Properties predicted by machine learning for real and hypothetical materials (not simulated directly)

BaAs [P-62m], T = 300 K; ML-r2SCAN+rVV10; percentage of lattice thermal conductivity from wave-like tunnelling 5
CdSb₂S₄ [C2/m], T = 300 K; ML-r2SCAN+rVV10; percentage of lattice thermal conductivity from wave-like tunnelling 11
Sr2(SO4)F2 [P32], at 300 K; ML-r²SCAN; percentage of lattice thermal conductivity from wave-like tunnelling 31
Cd₃SSe₂ [Fdd2], T = 300 K; ML-r2SCAN+rVV10; percentage of lattice thermal conductivity from wave-like tunnelling 4
zirconium trichloride (ZrCl₃) [C2/c], T = 300 K; ML-r2SCAN+U+rVV10; percentage of lattice thermal conductivity from wave-like tunnelling 6
Ba2SrSeO6 [Fm-3m], at 300 K; ML-r²SCAN; percentage of lattice thermal conductivity from wave-like tunnelling 7
Zn5Ni24VO30 [C2/m], at 300 K; ML-r2SCAN+U; percentage of lattice thermal conductivity from wave-like tunnelling 4
platinum dioxide (PtO₂) [C2/m], T = 300 K; ML-r2SCAN+rVV10; percentage of lattice thermal conductivity from wave-like tunnelling 0
CuNiF₆ [P-1], T = 300 K; ML-r2SCAN+U; percentage of lattice thermal conductivity from wave-like tunnelling 5
cesium uranyl bromide (Cs₂UO₂Br₄) [P2₁/c], T = 300 K; ML-r2SCAN+rVV10; percentage of lattice thermal conductivity from wave-like tunnelling 39
CaMnS2 [Pmmn], at 300 K; ML-r2SCAN+U; percentage of lattice thermal conductivity from wave-like tunnelling 13
TbAgSe2 [I41md], at 300 K; ML-r2SCAN+rVV10; percentage of lattice thermal conductivity from wave-like tunnelling 17
Bi₇GaV₂₄O₇₂ [C2], T = 300 K; ML-r²SCAN; percentage of lattice thermal conductivity from wave-like tunnelling 53
BaNa2Y2C2O9 [Ama2], at 300 K; ML-r²SCAN; percentage of lattice thermal conductivity from wave-like tunnelling 40
Li₄Al₃Sn₃O₁₂Cl [P-43n], T = 300 K; ML-r²SCAN; percentage of lattice thermal conductivity from wave-like tunnelling 5
RbCuUSe3 [Cmcm], at 300 K; ML-r2SCAN+rVV10; percentage of lattice thermal conductivity from wave-like tunnelling 4